Surrogate-model predictions

Fm-3m Pb(111) grown on P-3m1 SrMg2N2(10-11) by ML-estimated r2SCAN+rVV10 (remark: this method failed a lab check: work of separation) -> work of separation 0.71 J/m²
R-3m PdCoO2(01-12) on I4/mcm RbN3(100) by ML-estimated r2SCAN+rVV10 (remark: this method failed a lab check: work of separation) -> work of separation 0.8 J/m²
I4/mmm ZrH2(101) on P63/mcm Nb5N6(0001) by ML-estimated r2SCAN+rVV10 -> work of separation 1.68 J/m²
R-3m Pt2Te3(0001) on Cmcm BaCu4S3(010) by ML-estimated r2SCAN+rVV10 (remark: this method failed a lab check: work of separation) -> work of separation 0.41 J/m²